Neural-network predictions for real and hypothetical materials (not calculations)

| formula | method | remark | φBn [eV] |
|---|---|---|---|
| NbSn2–β-Ga2O3(001) interface | ML-r²SCAN with HSE06 band edges | this method failed a lab check | 0.39 |
| Zn–diamond(111) interface | ML-r²SCAN with HSE06 band edges | this method failed a lab check | 4.24 |
| Sc3CoC4–Si(111) interface, with Au segregation | ML-r²SCAN with HSE06 band edges | this method failed a lab check | 0.46 |
| InBi–GaN(0001) interface | ML-r²SCAN with HSE06 band edges | this method failed a lab check | 0.74 |
| Ti3AlC2 on Si(110) | ML-r²SCAN with HSE06 band edges | this method failed a lab check | 0.35 |
| Zr2Si on InP(001) | ML-r²SCAN with HSE06 band edges | this method failed a lab check | 0.35 |
| PtBi–Si(111) interface, with Te segregation | ML-r²SCAN with HSE06 band edges | this method failed a lab check | 0.52 |
| PtTe2–InGaP2(110) interface | ML-r²SCAN with HSE06 band edges | this method failed a lab check | 0.99 |
| PtSn–α-Ga2O3(0001) interface | ML-r²SCAN with HSE06 band edges | this method failed a lab check | 1.48 |
| Pd5In3–Ga2AsSb(110) interface | ML-r²SCAN with HSE06 band edges | this method failed a lab check | 0.16 |
| Pd3Sn–diamond(110) interface | ML-r²SCAN with HSE06 band edges | this method failed a lab check | 4.00 |
| CrP2–O-terminated diamond(110) interface | ML-r²SCAN with HSE06 band edges | this method failed a lab check | 3.10 |